ML estimates (not calculations):

crystal & symmetry & case & theory & remark & result \\
\hline
sodium cuprate(III) (NaCuO$_2$) & Cmcm & - & ML-r2SCAN+U+rVV10 & - & K$_0$ 61 GPa \\
Co on top of a-HfO$_2$ & - & - & ML-r2SCAN & a learned potential made the glass & work of separation with slabs frozen at the interface geometry 2.1 J/m2 \\
VMn$_3$La$_3$RbF$_{18}$ & P$\bar{1}$ & - & ML-r2SCAN+U and HSE06 & - & optical dielectric constant 2.3 \\
3C-Ag(110) on top of cubic CaSe(100) & - & - & ML-r2SCAN+rVV10 with HSE06 band edges & this method failed a lab check & n-type Schottky barrier height 0.9 eV \\
BaTi$_x$Ge$_{1-x}$O$_3$ (x = 0.5)/SrZrO$_3$ heterostructure, strained to BaHf$_{0.5}$Ge$_{0.5}$O$_3$ (001) & - & - & an ML model of a dielectric-dependent hybrid+SOC & this method failed a lab check & conduction band offset ΔE$_c$ (positive if lower in BaTi$_{0.5}$Ge$_{0.5}$O$_3$) 1.3 eV \\
MoNi$_9$YCa & R$\bar{3}$m & - & ML-r2SCAN & - & estimated electronic band gap 0.0 eV \\
CoBiRa$_2$O$_5$ & I4/mmm & - & ML-r2SCAN+U & - & estimated electronic band gap 0.9 eV \\
CoSnTe$_3$ & P$\bar{3}$1m & neutral Te vacancy, tellurium chemical potential at its upper limit & ML-r2SCAN+rVV10 & - & E$_f$ 1.5 eV \\
α-tantalum & - & Mg as a dilute alloying solute & ML-r2SCAN & - & E$_{sol}$ relative to the pure solute element 1.2 eV \\
ZrLa$_2$Sb$_6$P$_3$ & Pm & - & ML-r2SCAN+rVV10 & - & estimated electronic band gap 0.0 eV \\
Ru$_6$PdCu$_5$Ga$_2$Sc$_{10}$ & R$\bar{3}$ & - & ML-r2SCAN & - & room-temperature resistivity 42 μΩ-cm \\
(11$\bar{2}$0) ScCsTeSe surface & P6$_3$mc & - & ML-r2SCAN+rVV10 & - & surface energy γ 0.4 J/m2 \\
orthorhombic MoO$_3$(100) on a rhombohedral MgAl$_2$Se$_4$(0001) substrate & - & - & ML-r2SCAN+rVV10 with HSE06 band edges & - & valence band offset ΔE$_v$ (positive if lower in MgAl$_2$Se$_4$) -2.8 eV \\
NaCl-type TbAs(100) on top of cubic KMgF$_3$(100) & - & - & ML-r2SCAN+rVV10 with HSE06 band edges & this method failed a lab check; 4f levels left out & n-type Schottky barrier height 3.2 eV \\
Hf$_3$SiC$_3$ & Cmcm & - & ML-r2SCAN & - & K$_0$ 218 GPa \\
AlNiMnZr & F$\bar{4}$3m & - & ML-r2SCAN & - & plasma energy 2.2 eV \\
tantalum dioxide (TaO$_2$) & P$\bar{3}$m1 & (0001) surface plane & an ML model of the study of adsorption in HSE06+D4 (starting from r2SCAN's structures) & - & H adsorption energy (HSE06+D4) 0.1 eV \\
CoY$_6$Br$_{10}$ & P$\bar{1}$ & - & ML-r2SCAN+rVV10 and HSE06 & - & low-frequency dielectric constant 9 \\
Sr$_4$BaS$_5$ & Immm & - & ML-HSE06 & - & estimated electronic band gap 3.3 eV \\
a-Ge–As–Se (21 at.% Ge, 5 at.% As and 74 at.% Se) & - & - & ML-HSE06 & a learned potential made the glass & estimated E$_g$ excluding tail states 2.4 eV \\
Tl2RhF5 & C2/c & - & ML-r2SCAN & - & m$_e$* 1.5 m_0 \\
Cu$_3$Fe & Pm$\bar{3}$m & Fe/Cu site exchange, charge: 0 & ML-r2SCAN & - & energy required to interchange two atoms on nearby lattice sites 0.1 eV \\
Tl on top of a-HfO$_2$, interfacial oxygen 4.5 nm⁻² & - & - & ML-r2SCAN & a learned potential made the glass; this method failed a lab check & eWF 4.9 eV \\
silver arsenate (Ag$_3$AsO$_4$) & Pmn2$_1$ & (010) surface plane, from the bulk band edges & ML-r2SCAN & - & ionization potential (IP) 6.0 eV \\